# Neural-network predictions for real and hypothetical materials (not first-principles results)

compound  symmetry  functional  birefringence in the long-wavelength limit
Br$_6$CdKTi  Cc  ML-r2SCAN+U+rVV10 shifted to the HSE06 gap  0.037
Br$_6$CsGeV  P312  ML-r2SCAN+U+rVV10 shifted to the HSE06 gap  0.197
CaO$_4$V$_2$  I4$_1$/a  ML-r2SCAN+U shifted to the HSE06 gap  0.080
HLaS  P4/m  ML-r2SCAN shifted to the HSE06 gap  0.0224
Ca$_4$Mn$_3$NiO$_{24}$Si$_8$  P1  ML-r2SCAN+U shifted to the HSE06 gap  0.0202
ClCuO$_6$ScTe$_2$  P2$_1$/c  ML-r2SCAN shifted to the HSE06 gap  0.111
ordered Ba$_{0.25}$Ca$_{0.75}$Se  P6$_3$/mmc  ML-r2SCAN+rVV10 shifted to the HSE06 gap  0.029
FrP$_3$Zn$_4$  P4/mmm  ML-r2SCAN shifted to the HSE06 gap  0.110
C$_5$H$_{12}$ClN$_3$O$_2$  P1  ML-r2SCAN+rVV10 shifted to the HSE06 gap  0.115
B$_4$O$_7$Sr  Pmn2$_1$  ML-r2SCAN shifted to the HSE06 gap  0.0075
C$_4$H$_{10}$Hf$_4$Na$_2$O$_7$  P$\bar{1}$  ML-r2SCAN+rVV10 shifted to the HSE06 gap  0.058
AtBr$_4$Rb$_5$  C2/m  ML-r2SCAN+rVV10 shifted to the HSE06 gap  0.0020